Surrogate-model predictions

Crystal; Space group; Case; Functional; Remark; Result
monoclinic HfO2; -; As_O-Y_Hf complex; ML-estimated HSE06; -; defect-pair binding energy for As_O(+7) + Y_Hf(-1) → As_O–Y_Hf(+6) 1.82 eV
zinc-blende SiC; -; Ag_Si substitution paired with a H interstitial; ML-predicted HSE06; shallow levels aren't counted; (0/-1) level measured from the valence band maximum 0.92 eV
monoclinic ZrO2; P21/c; complex of As replacing a Zr atom and Ba on the Zr site; surrogate HSE06; shallow levels aren't counted; transition level above valence band (+1/-1) 1.55 eV
wurtzite GaN; P63mc; Y_Ga-V_Ga pair; ML-HSE06; -; stabilization energy of the pair in Y_Ga(0) + v_Ga(-1) → Y_Ga–v_Ga(-1) 0.53 eV